Note: every value here is a machine-learned estimate of the named method's result; none was calculated or measured. Some random noise has been added.

Note that the ML-DFT-HSE06 binding energy (positive if they attract) (between neutral defects) for the (Li_i–Si_O) defect complex in Cu2O (Pn-3m, cubic) is about 1.4 eV.
The ML-DFT-HSE06 functional places the pair binding energy for neutral pair from neutral constituents (energy released on pairing) for the Cu_{Ga}–La_{Ga} pair in beta-gallium sesquioxide (C2/m, no. 12) at 0.4 eV.
What does ML-DFT-r2SCAN give for the separation energy per unit area (after relaxation, impurity kept on the side that minimizes the energy) of the Al₃Sc(111)/B-terminated hafnium diboride (0001) boundary decorated with a sheet density of 4.5e14 C atoms per cm² (remark: not checked against measurements)? 3.03 J/m².
Based on ML-DFT-r2SCAN, the solute segregation energy (energy with the dopant at its preferred interface site less that with it in the semiconductor) for a single vanadium interstitial at the interface that silicon(001) forms with vanadium nitride (remark: an idealized interface) is estimated at -1.2 eV.
The ML-DFT-HSE06 total vacancy-dopant binding energy for a cluster of three Sn and one N substituted next to a vacancy in diamond cubic Si (Fd-3m) (remark: all defects neutral) is 4.31 eV.
ML-DFT-r2SCAN puts the energy of segregation (dopant at the optimal interface site minus dopant in the semiconductor) for a single S atom replacing Si at the interface that silicon(001) forms with barium monogermanide (remark: an idealized interface) at about -3.0 eV.
[ML-DFT-r2SCAN] The work of separation (relaxed, with the impurity staying on whichever surface gives the lower energy) for the CuZn(110)/dinickel silicide (210) junction incorporating B at 5.6 atoms per nm² (remark: not checked against measurements) is 2.5 J/m².
Density functional theory with ML-DFT-r2SCAN puts the dopant segregation energy for W at an interstitial site at the buried interface of cobalt disilicide-covered germanium(001) (remark: an idealized interface) at -4.48 eV.
In ML-r2SCAN+rVV10, the work of separation after relaxation associated with polar orthorhombic hafnia-structured hafnium oxide (110) coated with cadmium(0001), with 6.8 Cl atoms per square nanometre at the boundary (remark: this method failed a lab check: a work of adhesion's change between two substrates) is about 1.16 J/m².
Estimated complex binding energy for neutral defects (isolated defects minus complex) for Be on Ge's site next to Sr on Si's site in zinc-blende SiGe (F-43m, an ordered alloy) (ML-DFT-HSE06): 1.9 eV.
